Cu1 K1 S4 (C2/c, no. 15), magnesium on the copper site
functional: an ML model of the study of a defect (r2SCAN, against HSE06's band edges)
remark: further charges may be stable
formation energy of the defect with the Fermi level at mid-gap, under growth conditions that favour it: 1.38 eV

S7 Sb4 Te1 Tl4 (P1, no. 1), mercury on the thallium site
functional: ML-HSE06
remark: further charges may be stable
donor level (+/0) above E$_{v}$: 0.99 eV

Ge1 O5 Sr4 (I4, no. 79)
functional: ML-r2SCAN and r2SCAN+rVV10
static dielectric constant ε$_{0}$: 27.5

Y14AgZr (I4/mmm)
functional: ML-r²SCAN
predicted band gap: 0.00 eV

Ca1 Mg3 N4 Si1 (I4$_{1}$/a, no. 88), sulfur on the nitrogen site
functional: ML-HSE06
remark: further charges may be stable
donor level (+/0) above E$_{v}$: 3.57 eV

Au2 Mn1 O3 (Pma2, no. 28)
functional: ML-r2SCAN+rVV10
formation energy per atom: -0.92 eV/atom

Al12 La1 Te16 (R3m, no. 160)
functional: ML-r²SCAN
plasma energy: 1.42 eV

AlTi7N8 (Fm-3m)
functional: ML-r²SCAN
shear modulus: 202 GPa

monolayer SnS2 on Ga(010)
functional: ML-r2SCAN+rVV10 with HSE06 band edges
remark: this method failed a lab check
Schottky barrier to the conduction band: 0.77 eV

Fm$\bar{3}$m K$_{2}$Se (110)/Cc Cu$_{2}$SiS$_{3}$ (010) stack
functional: ML-r2SCAN+rVV10 with HSE06 band edges
valence-band edge of K$_{2}$Se above that of Cu$_{2}$SiS$_{3}$: -0.69 eV

C$_{10}$H$_{14}$Cl$_{4}$BeN$_{4}$ (C2/c, no. 15), Cl_N + N_Cl antisite pair, charge: 0
functional: ML-r2SCAN+rVV10
defect formation energy E$_{form}$ of a closely spaced antisite pair: 3.93 eV

Fe1 Mo1 O6 Pb2 (C2/m, no. 12)
functional: ML-r2SCAN+U
remark: without LO-TO splitting
maximum zone-center phonon frequency (no LO-TO splitting): 749 1/cm